O6Sr4Zr (R-3c, No. 167), V_Sr defect by an ML model of the study of a defect (r²SCAN, against HSE06's band edges, with one trapped carrier's self-interaction removed) (remark: further charges may be stable) -> formation energy of the defect with the Fermi level at mid-gap, under growth conditions that favour it 0.00 eV
Al6MgRh4Y2 (Pnma, No. 62) by ML-r²SCAN, quasi-harmonic to first order -> mean linear thermal expansion coefficient at 300 K from r2SCAN 9.9 ×10⁻⁶ K⁻¹
β-AlF3, Mg_Al defect by ML-r²SCAN with HSE06 band edges (remark: further charges may be stable) -> acceptor ionization energy (0/1-) 3.23 eV
K4Na2TeO6 (P21/c), at 300 K by ML-DFT-r2SCAN -> isotopically pure lattice thermal conductivity 1.38 W/m·K
CaGe2Sc2Zn2 (P-3m1, No. 164) by ML-DFT-r2SCAN -> electrical resistivity at 300 K 47 μΩ-cm
H9Ir2Li5 (I4/mcm, No. 140) by ML-DFT-r2SCAN -> shear elastic modulus 29.8 GPa
ordered In0.875Al0.125Bi (F-43m, No. 216) by ML-r²SCAN+rVV10 -> predicted energy gap 0.00 eV
interface between Au3Hf and SiO2 by ML-DFT-r2SCAN (remark: a learned potential made the glass; this method failed a lab check) -> effective workfunction Φ_eff 4.32 eV
Sb2O3 (100) (valentinite structure)/Pd (111) interface by ML-r²SCAN+rVV10 with HSE06 band edges -> Schottky barrier to the conduction band 1.61 eV
ordered Rb0.125Na0.875In3Sb2S2 (P-1, No. 2) by ML-DFT-HSE06 -> predicted energy gap 1.04 eV
Ge3S5 (I4/mcm, No. 140) by ML-DFT-r2SCAN -> plasma frequency 2.16 eV
Si (111)/NbS interface by ML-r²SCAN with HSE06 band edges (remark: this method failed a lab check) -> Schottky barrier to the conduction band 0.20 eV
Br3HgTl (P2_1/c, No. 14) by ML-r²SCAN and r²SCAN+rVV10 -> static relative permittivity 16.2
AlBe4Co5 (P4/mmm, No. 123) by ML-DFT-r2SCAN -> electrical resistivity at 300 K 7.4 μΩ-cm
Al5Co24 (I-43m, No. 217) by ML-DFT-r2SCAN -> ΔE_f -0.11 eV per atom
ST12 Ge(001) surface, from the bulk band edges by ML-DFT-HSE06 -> E_vac − E_VBM 5.02 eV